Compound	Space group	Case	Method	Result
Bi$_4$InS$_7$	No. 164	(0001) face	ML-RPBE	COOH adsorption energy (RPBE) 0.35 eV
GaTi2SiN5	P2/c	(010) surface	ML-r²SCAN	r²SCAN adsorption energy of OH 0.17 eV
Sr2HgMg3P4	P-3m1	(02-21) surface	an ML model of the study of adsorption in HSE06+D4 (starting from r²SCAN's structures)	CO adsorption energy (HSE06+D4) -0.49 eV
IrRh$_5$S$_8$	No. 10	(101) face	ML-RPBE	E$_{ads}$(H) from RPBE -0.13 eV
YBi4Cu6Au2	P2/m	(110) surface	an ML model of the study of adsorption in HSE06 (starting from r²SCAN+rVV10's structures)	E$_{ads}$(O) from HSE06 0.26 eV
Co5Cr3	P63/mcm	(0001) surface	an ML model of the study of adsorption in HSE06+D4 (starting from r²SCAN's structures)	S adsorption energy (HSE06+D4) -2.71 eV
Ga$_3$TiZr$_5$	No. 193	(11$\bar{2}$0) face	an ML model of the study of adsorption in HSE06 (starting from r²SCAN's structures)	adsorption energy E$_{ads}$ of OH calculated with the HSE06 hybrid functional -2.54 eV
As$_4$CdMgSi$_2$	No. 82	(100) face	ML-RPBE	E$_{ads}$(N) from RPBE -0.09 eV
V21Ir3Rh8	Pm-3n	(110) surface	ML-r²SCAN	r²SCAN adsorption energy of H$_2$O -0.99 eV
Ga$_2$Pd$_2$Pt$_2$Si$_3$	No. 2	(20$\bar{1}$) face	ML-RPBE	OOH adsorption energy (RPBE) 2.77 eV
Hf4FeC3P2	P21/m	(100) surface	ML-r²SCAN	r²SCAN adsorption energy of CO -1.61 eV
ordered Zn$_{0.25}$Mg$_{0.75}$	No. 166	(01$\bar{1}$8) face	ML-RPBE	E$_{ads}$(N) from RPBE -0.47 eV
FeNi$_6$Pd	No. 187	(10$\bar{1}$0) face	ML-r²SCAN	r²SCAN adsorption energy of OOH 3.05 eV
InNi$_3$Pt$_6$Sn$_2$Te$_6$	No. 63	(023) face	ML-r²SCAN	C adsorption energy (r2SCAN) 3.60 eV
AsLi$_2$PSr$_2$	No. 187	(0001) face	an ML model of the study of adsorption in HSE06 (starting from r²SCAN's structures)	adsorption energy E$_{ads}$ of OH calculated with the HSE06 hybrid functional -0.74 eV
CaO$_5$Zr$_2$	No. 63	(100) face	an ML model of the study of adsorption in HSE06+D4 (starting from r²SCAN's structures)	F adsorption energy (HSE06+D4) 1.08 eV
CeRhIn	P-62m	(11-21) surface	ML-BEEF-vdW, on RPBE's structures	Cl adsorption energy (BEEF-vdW) -2.20 eV
Tl2GeS3	P-1	(100) surface	ML-r²SCAN	r²SCAN adsorption energy of H$_2$O -0.40 eV
CaCu$_{20}$Pt$_{12}$Zn$_3$	No. 189	(010) face	ML-RPBE	OH adsorption energy (RPBE) -0.31 eV
Mg2B	I4/mcm	(103) surface	ML-RPBE	E$_{ads}$(O) from RPBE -2.07 eV
YMg2Ni9	R-3m	(02-21) surface	ML-RPBE	E$_{ads}$(O) from RPBE -1.18 eV
Ge$_2$KMg$_6$	No. 123	(113) face	ML-r²SCAN	H adsorption energy (r2SCAN) -0.36 eV
AgBiCo$_4$La$_3$Sb$_2$	No. 164	(10$\bar{1}$0) face	ML-RPBE	CH$_3$ adsorption energy (RPBE) 0.55 eV
Cu$_2$Ni$_3$Sc$_4$	No. 12	(010) face	an ML model of the study of adsorption in HSE06 (starting from r²SCAN+rVV10's structures)	E$_{ads}$(S) from HSE06 -3.26 eV
MgAlON	Pca21	(100) surface	ML-RPBE	OH adsorption energy (RPBE) -0.17 eV
B$_{16}$Nb$_{15}$Si	No. 35	(010) face	ML-RPBE	E$_{ads}$(H) from RPBE -0.78 eV
CuN$_4$S$_8$Ti$_8$	No. 166	(0001) face	ML-r²SCAN	Cl adsorption energy (r2SCAN) 0.06 eV
BaO$_6$Sr$_2$	No. 2	(100) face	an ML model of the study of adsorption in HSE06 (starting from r²SCAN's structures)	adsorption energy E$_{ads}$ of CO calculated with the HSE06 hybrid functional -0.59 eV
Ti3Ta18Nb3Sn5Cd	Cmm2	(112) surface	ML-RPBE	OH adsorption energy (RPBE) -1.88 eV
Be$_2$Ca	No. 74	(011) face	ML-RPBE	CH$_3$ adsorption energy (RPBE) 0.29 eV
Ge$_4$PdRh$_4$Sc$_2$Zn$_{16}$	No. 174	(10$\bar{1}$2) face	an ML model of the study of adsorption in HSE06 (starting from r²SCAN's structures)	adsorption energy E$_{ads}$ of OH calculated with the HSE06 hybrid functional -1.19 eV
Ac$_3$InTe$_6$	No. 58	(010) face	an ML model of the study of adsorption in HSE06 (starting from r²SCAN's structures)	E$_{ads}$(H) from HSE06 0.23 eV